Machine-learning estimates, not calculations

Co(0001) (P6₃/mmc) on a PtTe₂(0001) (P-3m1) substrate was studied in surrogate r²SCAN+rVV10, where its work of separation equals 1.7 J/m².
Within surrogate r²SCAN+rVV10, Cd(0001) (P6₃/mmc) on a SnF₃(100) (Fm-3m) substrate (remark: this method failed a lab check: work of separation) is found to have a work of separation of 0.3 J/m².
YSi(001) (Cmcm) on a VH₂(111) (Fm-3m) substrate was studied in surrogate r²SCAN+rVV10, where its work of separation equals 1.6 J/m².
Within surrogate r²SCAN+rVV10, InN(11-20) (P6₃mc) on a Ba₂ZrO₄(001) (I4/mmm) substrate is found to have a work of separation of 1.7 J/m².
Within surrogate r²SCAN+rVV10, Ag₂BaSnS₄(001) (I222) on a NaI(100) (Fm-3m) substrate is found to have a work of separation of 0.2 J/m².
Within surrogate r²SCAN+rVV10, Fm-3m Cu(100) on Immm CsS(010) (remark: this method failed a lab check: work of separation) is found to have a work of separation of 1 J/m².
Within surrogate r²SCAN+rVV10, LaZn₅(11-21) (P6/mmm) on a MgWO₄(010) (P2/c) substrate (remark: this method failed a lab check: work of separation) is found to have a work of separation of 0.9 J/m².
Sr(10-10) (P6₃/mmc) on a Ta₂N(11-2-1) (P-31m) substrate was studied in surrogate r²SCAN+rVV10, where its work of separation equals 1.8 J/m².